Estimates from a network trained on simulations:

Compound & Symmetry & Functional & Imaginary part of the relative permittivity at 633 nm \\
\hline
MgCu₂S₃ & Cc & ML-r²SCAN & 1 \\
La2ZrN3 & P-3m1 & ML-r²SCAN & 2 \\
SnLaIn₂ & P4/mmm & ML-r²SCAN & 20 \\
Nb6Zr5Ru & Immm & ML-r²SCAN & 24 \\
CoPt2Cu & P4/mmm & ML-r²SCAN & 24 \\
TaHfSrGe₂ & I4̄m2 & ML-r²SCAN & 15 \\
SnTeO & Pnma & ML-r²SCAN+rVV10 & 8 \\
Zn₅AgPd₄ & P4/mmm & ML-r²SCAN & 8 \\
PtInTa₂ & P4/mmm & ML-r²SCAN & 20 \\
Cu₅Mg₅Ca₂ & I4/mmm & ML-r²SCAN & 8 \\
Cu₅LaP₃ & Cmcm & ML-r²SCAN & 17 \\
Mg₂NbSiAg₂Pd & P4̄m2 & ML-r²SCAN & 18 \\
HfH₂ & I4/mmm & ML-r²SCAN & 18 \\
Ca3ScGa2Ni4Sn6 & Cmcm & ML-r²SCAN & 18 \\
CuAg₄Co & P4/mmm & ML-r²SCAN & 11 \\
Sc2Au2Si3 & Cmcm & ML-r²SCAN & 24 \\